Surrogate-model predictions for possibly hypothetical materials.

ML-HSE06 + spin-orbit coupling run on CdSe/AlSb on GaAs(001) (remark: this method failed a lab check) finished: conduction-band edge of the second layer above that of the first layer = 0.73 eV